Neural-network predictions for known or invented materials.

When Al(111) (Fm-3m) on top of AlAsO4(01-12) (P3_121) is calculated with ML-r2SCAN+rVV10 (remark: this method failed a lab check), the W_sep is 1.5 J m-2.
When BaTiO3(100) (P4mm) on top of ZnCN2(100) (I-42d) is calculated with ML-r2SCAN+rVV10 (remark: this method failed a lab check), the W_sep is 1.0 J m-2.
We ran ML-r2SCAN+rVV10 on Pnma NdGaO3(110) on R-3m B6O(0001), fit 2 (remark: this method failed a lab check) and found that its W_sep is 3.3 J m-2.
We ran ML-r2SCAN+rVV10 on CaPtO3(011) (Cmcm) on top of MoTe2(001) (P2_1/m) (remark: this method failed a lab check) and found that its W_sep is 0.7 J m-2.
We ran ML-r2SCAN+rVV10 on P4/nmm SrHCl(001) on P63mc CdSe(10-10), fit 2 (remark: this method failed a lab check) and found that its W_sep is 0.3 J m-2.
When MgSe2(100) (Pa-3) on top of C(111) (Fd-3m) is calculated with ML-r2SCAN+rVV10 (remark: this method failed a lab check), the W_sep is 2.2 J m-2.
We ran ML-r2SCAN+rVV10 on La2O3(0001) (P-3m1) on top of MgS(100) (Fm-3m) (remark: this method failed a lab check) and found that its W_sep is 0.9 J m-2.
We ran ML-r2SCAN+rVV10 on KPrS2(0001) (R-3m) on top of CdF2(110) (Fm-3m) (remark: this method failed a lab check) and found that its W_sep is 0.7 J m-2.
We ran ML-r2SCAN+rVV10 on CuGaTe2(110) (I-42d) on top of NbN(10-10) (P-6m2), lattice match 2 (remark: this method failed a lab check) and found that its W_sep is 0.7 J m-2.
We ran ML-r2SCAN+rVV10 on Cmcm LaRh(010) on Pm-3m BaSnO3(110), fit 2 (remark: this method failed a lab check) and found that its W_sep is 2.1 J m-2.
When NaI(100) (Fm-3m) on top of SnO2(110) (P4_2/mnm) is calculated with ML-r2SCAN+rVV10 (remark: this method failed a lab check), the W_sep is 0.6 J m-2.
We ran ML-r2SCAN+rVV10 on P63/mmc Hf(0001) on P63/mmc NiSb(10-10), fit 4 (remark: this method failed a lab check) and found that its W_sep is 2.9 J m-2.
We ran ML-r2SCAN+rVV10 on BeTe(111)B (F-43m) on top of Co(0001) (P6_3/mmc) (remark: this method failed a lab check) and found that its W_sep is 2.0 J m-2.
When MoSi2(101) (I4/mmm) on top of La2O2Se(0001) (P-3m1) is calculated with ML-r2SCAN+rVV10 (remark: this method failed a lab check), the W_sep is 1.2 J m-2.
When Ge(111) (Fd-3m) on top of Ge(100) (Fd-3m) is calculated with ML-r2SCAN+rVV10 (remark: this method failed a lab check), the W_sep is 2.0 J m-2.
When P-6m2 WC(10-11) on P42/mnm GeO2(100) is calculated with ML-r2SCAN+rVV10 (remark: this method failed a lab check), the W_sep is 2.6 J m-2.
We ran ML-r2SCAN+rVV10 on Im-3m Ta(110) on Ia-3d Gd3Ga5O12(110) (remark: this method failed a lab check) and found that its W_sep is 2.9 J m-2.
We ran ML-r2SCAN+rVV10 on LaSb(100) (Fm-3m) on top of CoSi2(111) (Fm-3m) (remark: this method failed a lab check) and found that its W_sep is 1.5 J m-2.
We ran ML-r2SCAN+rVV10 on NbPd3(112) (I4/mmm) on top of Si3N4(10-10) (P31c) (remark: this method failed a lab check) and found that its W_sep is 2.9 J m-2.
When I-42m Zr3GeO8(101) on P3121 BaZnO2(0001) is calculated with ML-r2SCAN+rVV10 (remark: this method failed a lab check), the W_sep is 2.3 J m-2.
When Au(111) (Fm-3m) on top of NbN(10-10) (P-6m2) is calculated with ML-r2SCAN+rVV10 (remark: this method failed a lab check), the W_sep is 1.3 J m-2.
We ran ML-r2SCAN+rVV10 on InN(11-20) (P6_3mc) on top of LaAlO3(110) (Pm-3m) (remark: this method failed a lab check) and found that its W_sep is 1.4 J m-2.
When Sr(10-10) (P6_3/mmc) on top of Ag3AsSe3(11-20) (R3c) is calculated with ML-r2SCAN+rVV10 (remark: this method failed a lab check), the W_sep is 2.2 J m-2.
We ran ML-r2SCAN+rVV10 on TiSi2(010) (Cmcm) on top of SrAu2O4(110) (I4_1/a) (remark: this method failed a lab check) and found that its W_sep is 4.8 J m-2.
We ran ML-r2SCAN+rVV10 on HfIr3(100) (Pm-3m) on top of PdCoO2(0001) (R-3m) (remark: this method failed a lab check) and found that its W_sep is 5.8 J m-2.
We ran ML-r2SCAN+rVV10 on CsH(111) (Fm-3m) on top of ScAl3N4(010) (Cm) [wurtzite (11-20)] (remark: this method failed a lab check) and found that its W_sep is 0.5 J m-2.
We ran ML-r2SCAN+rVV10 on HfO2(010) (Pbca) on top of CuSbS2(001) (Pnma) (remark: this method failed a lab check) and found that its W_sep is 0.9 J m-2.
We ran ML-r2SCAN+rVV10 on Cmce Ba5Sb4(100) on I4/mmm Cs2HgO2(110) (remark: this method failed a lab check) and found that its W_sep is 0.6 J m-2.
When NdZn(110) (Pm-3m) on top of PbTiO3(100) (P4mm) is calculated with ML-r2SCAN+rVV10 (remark: this method failed a lab check), the W_sep is 2.3 J m-2.
When P42/mnm MnO2(100) on P2/c InTaO4(110) is calculated with ML-r2SCAN+rVV10 (remark: this method failed a lab check), the W_sep is 1.3 J m-2.
When TlAgTe(101) (Pnma) on top of Ag2BaS2(0001) (P-3m1) is calculated with ML-r2SCAN+rVV10 (remark: this method failed a lab check), the W_sep is 0.8 J m-2.
When SrF2(110) (Fm-3m) on top of K2SO4(010) (Pnma) is calculated with ML-r2SCAN+rVV10 (remark: this method failed a lab check), the W_sep is 0.5 J m-2.